| compound | theory | remark | metal gate effective work function [eV] |
|---|---|---|---|
| crystalline Mo3Pd on amorphous HfO2 | ML-r2SCAN | a learned potential made the glass; this method failed a lab check | 4.10 |
| crystalline HfTiN<sub>2</sub>/Al<sub>2</sub>O<sub>3</sub>, with 4.5 O/nm² at the interface | ML-r2SCAN | a learned potential made the glass; this method failed a lab check | 4.87 |
| Y<sub>3</sub>Zn/HfO<sub>2</sub> | ML-r2SCAN | a learned potential made the glass; this method failed a lab check | 3.30 |
| crystalline AuTlN<sub>2</sub>/ZrO<sub>2</sub>, with 4.5 O/nm² at the interface | ML-r2SCAN | a learned potential made the glass; this method failed a lab check | 4.88 |
| crystalline Zr<sub>3</sub>Mo/ZrO<sub>2</sub>, with 7 O/nm² at the interface | ML-r2SCAN | a learned potential made the glass; this method failed a lab check | 3.53 |
| Lu<sub>3</sub>Ti/ZrO<sub>2</sub>, with 7 O/nm² at the interface | ML-r2SCAN | a learned potential made the glass; this method failed a lab check | 3.50 |
| W<sub>3</sub>Cu/SiO<sub>2</sub> | ML-r2SCAN | a learned potential made the glass; this method failed a lab check | 4.10 |
| crystalline MoTc/Al<sub>2</sub>O<sub>3</sub>, with 4.5 O/nm² at the interface | ML-r2SCAN | a learned potential made the glass; this method failed a lab check | 4.73 |
| Tl<sub>3</sub>Rh/ZrO<sub>2</sub> | ML-r2SCAN | a learned potential made the glass; this method failed a lab check | 3.93 |
| crystalline Zr<sub>3</sub>Nb/HfO<sub>2</sub> | ML-r2SCAN | a learned potential made the glass; this method failed a lab check | 3.59 |
| La<sub>3</sub>Mn/ZrO<sub>2</sub> | ML-r2SCAN | a learned potential made the glass; this method failed a lab check | 3.58 |
| Ir<sub>3</sub>Si/ZrO<sub>2</sub> | ML-r2SCAN | a learned potential made the glass; this method failed a lab check | 4.66 |
| crystalline Nb<sub>3</sub>Ti/HfSiO<sub>4</sub> | ML-r2SCAN | a learned potential made the glass; this method failed a lab check | 4.03 |
| HfMg/ZrO<sub>2</sub> | ML-r2SCAN | a learned potential made the glass; this method failed a lab check | 3.57 |
| crystalline PtRe on amorphous Al2O3 with 4.5 O/nm² between them | ML-r2SCAN | a learned potential made the glass; this method failed a lab check | 5.73 |
| crystalline Au<sub>3</sub>Cu/HfSiO<sub>4</sub> | ML-r2SCAN | a learned potential made the glass; this method failed a lab check | 5.11 |